Estimated by a model fitted to DFT

We ran ML-predicted r2SCAN+rVV10 on P4/mmm TiAl(110) on F-43m ZnS(110) (remark: this method failed a lab check: work of separation) and found that its work of separation is 1.4 J/m².
We ran ML-predicted r2SCAN+rVV10 on MgCu2-type ZrW2(110)/cubic V3Ge(110) and found that its work of separation is 5.9 J/m².
When cubic LuPd(111)/cubic FeNi3(100) is calculated with ML-predicted r2SCAN+rVV10, the work of separation is 3.4 J/m².
When tetragonal TaRu(101)/cubic CdTe(111)A is calculated with ML-predicted r2SCAN+rVV10 (remark: this method failed a lab check: work of separation), the work of separation is 1.6 J/m².
When tetragonal AgGaS2(110)/α-Li2O(111) is calculated with ML-predicted r2SCAN+rVV10, the work of separation is 0.3 J/m².
When trigonal Ti3O(10-10)/orthorhombic PbBr2(001) is calculated with ML-predicted r2SCAN+rVV10 (remark: this method failed a lab check: work of separation), the work of separation is 1.5 J/m².
When orthorhombic PtO2(010)/cubic MnS(100) is calculated with ML-predicted r2SCAN+rVV10, the work of separation is 1.6 J/m².
When P63/mmc Re(0001) on Fddd TiSi2(010) is calculated with ML-predicted r2SCAN+rVV10, the work of separation is 4.8 J/m².
When cubic CoSi2(111)/orthorhombic Ti6Ge5(011) is calculated with ML-predicted r2SCAN+rVV10, the work of separation is 3.4 J/m².
When Fm-3m TiC(100) on Cmcm CaSO4(010) is calculated with ML-predicted r2SCAN+rVV10 (remark: this method failed a lab check: work of separation), the work of separation is 0.6 J/m².
We ran ML-predicted r2SCAN+rVV10 on YSi(010) covered by Hf(0001) (remark: this method has passed no lab check, and failed one on pairs that react) and found that its work of separation is 2.3 J/m².
When hexagonal ZrNi3(0001)/zinc-blende AgI(111)B is calculated with ML-predicted r2SCAN+rVV10 (remark: this method failed a lab check: work of separation), the work of separation is 1.6 J/m².
We ran ML-predicted r2SCAN+rVV10 on I4/mmm In(101) on Pm-3m Ni3Si(110) and found that its work of separation is 3.3 J/m².
We ran ML-predicted r2SCAN+rVV10 on rhombohedral KNdTe2(0001)/hexagonal BeO(10-10) and found that its work of separation is 0.4 J/m².
When MgGa2O4(001) covered by Be(0001) is calculated with ML-predicted r2SCAN+rVV10 (remark: this method failed a lab check: a work of adhesion's change between two substrates), the work of separation is 0.6 J/m².
When body-centered cubic V(110)/rhombohedral MoB2(10-14) is calculated with ML-predicted r2SCAN+rVV10, the work of separation is 5.2 J/m².
We ran ML-predicted r2SCAN+rVV10 on orthorhombic NbB(010)/yellow TlI(001) (remark: this method failed a lab check: work of separation) and found that its work of separation is 1.4 J/m².
When trigonal SrSb2O6(10-12)/tetragonal Cu2HgGeS4(001) is calculated with ML-predicted r2SCAN+rVV10, the work of separation is 0.8 J/m².
When I4/mmm HfH2(101) on Fd-3m Ge(100) is calculated with ML-predicted r2SCAN+rVV10 (remark: this method failed a lab check: work of separation), the work of separation is 2 J/m².
When ZnF2(110) covered by Rh(111) is calculated with ML-predicted r2SCAN+rVV10 (remark: this method failed a lab check: a work of adhesion's change between two substrates), the work of separation is 0.8 J/m².
We ran ML-predicted r2SCAN+rVV10 on rhombohedral LaAlO3(10-14)/monoclinic Sr2B2O5(001) and found that its work of separation is 1.4 J/m².
When tetragonal TiH2(101)/orthorhombic BaB2Se6(001) is calculated with ML-predicted r2SCAN+rVV10 (remark: this method failed a lab check: work of separation), the work of separation is 0.4 J/m².
We ran ML-predicted r2SCAN+rVV10 on hexagonal VB2(10-12)/hexagonal YSi2(11-20) and found that its work of separation is 2.6 J/m².
When tetragonal CoPt(001)/zinc-blende BN(110) is calculated with ML-predicted r2SCAN+rVV10 (remark: this method failed a lab check: work of separation), the work of separation is 2.5 J/m².
When rhombohedral BiAlO3(11-20)/orthorhombic CaSnO3(100) is calculated with ML-predicted r2SCAN+rVV10, the work of separation is 3 J/m².
When hexagonal Ti2AlC(0001)/rhombohedral InSe(0001) is calculated with ML-predicted r2SCAN+rVV10 (remark: this method failed a lab check: work of separation), the work of separation is 2.4 J/m².
We ran ML-predicted r2SCAN+rVV10 on hexagonal Be(10-11)/hexagonal NiAs(10-10) and found that its work of separation is 1.9 J/m².
We ran ML-predicted r2SCAN+rVV10 on I4/mmm TiH2(101) on Fm-3m Rh(100) and found that its work of separation is 4.4 J/m².
We ran ML-predicted r2SCAN+rVV10 on cubic CoSi(100)/cubic YN(100) (remark: this method failed a lab check: work of separation) and found that its work of separation is 1.6 J/m².
When cubic Rb2PtCl6(111)/rhombohedral RbDyS2(0001) is calculated with ML-predicted r2SCAN+rVV10, the work of separation is 0.4 J/m².
We ran ML-predicted r2SCAN+rVV10 on cubic GaN(110)/orthorhombic GdScO3(001) and found that its work of separation is 2.4 J/m².
We ran ML-predicted r2SCAN+rVV10 on trirutile-type MgTa2O6(100)/P-AuBr(001) and found that its work of separation is 0.2 J/m².